Approximate values from a learned model for known or invented materials:

| Formula | Space group | Theory | R at λ = 550 nm [%] |
|---|---|---|---|
| FeGaOs | No. 47 | ML-r2SCAN | 53.2 |
| Mn5ZnCrNi2Pt11 | R3m | ML-r2SCAN | 59.7 |
| PdPt5Zn2 | Pbam | ML-r2SCAN | 66.3 |
| IrRh2Si | No. 225 | ML-r2SCAN | 61.5 |
| AgAu3Ga4HfSr | No. 8 | ML-r2SCAN | 58.3 |
| Dy6NiPb9Pt2Sb3 | No. 194 | ML-r2SCAN | 54.8 |
| La2MgZn2 | No. 127 | ML-r2SCAN | 62.4 |
| Ag5Mn8Os2V5 | No. 1 | ML-r2SCAN | 54.9 |
| LaIr2Al2 | P4/nmm | ML-r2SCAN | 54.1 |
| Al3IrSn2Sr3 | No. 8 | ML-r2SCAN | 49.5 |
| IrS2Ti6 | No. 189 | ML-r2SCAN | 60.0 |
| Ag4Ba5 | No. 139 | ML-r2SCAN | 41.9 |
| Ga6LaSn | No. 123 | ML-r2SCAN | 68.1 |
| Pd2Sb4Sr | No. 8 | ML-r2SCAN | 54.9 |
| Ba2GaBiAs | P21/m | ML-r²SCAN+rVV10 | 31.4 |
| OPb2Sc4 | No. 139 | ML-r2SCAN | 42.5 |
| BaCoNiZn | No. 216 | ML-r2SCAN | 53.9 |
| BaSr17TiAl6Zn6 | Immm | ML-r2SCAN | 55.1 |
| Cu4Mn3Si | No. 166 | ML-r2SCAN | 50.3 |
| Al2Au2Pd3 | No. 12 | ML-r2SCAN | 56.7 |
| Ti3Ag2Ir | P4/mmm | ML-r2SCAN | 48.3 |
| AlBa4Ca6Ga2Ti6 | No. 12 | ML-r2SCAN | 52.0 |
| C2CoMgV4 | No. 187 | ML-r2SCAN | 55.7 |
| Ba2InIr2Mg7Pd2 | No. 160 | ML-r2SCAN | 56.3 |
| V2SiRh | P4/mmm | ML-r2SCAN | 57.7 |
| Ir2MgPd | No. 225 | ML-r2SCAN | 71.0 |
| MnRhRuZn | No. 99 | ML-r2SCAN | 57.7 |
| GaMgP | No. 12 | ML-r²SCAN+rVV10 | 39.8 |
| CoNiSc2Zn10 | No. 123 | ML-r2SCAN | 53.9 |
| Co5PtS8 | F-43m | ML-r2SCAN | 44.2 |
| AuN2Te3Y6 | No. 12 | ML-r²SCAN+rVV10 | 28.5 |
| Mo3NbV | No. 63 | ML-r2SCAN | 59.7 |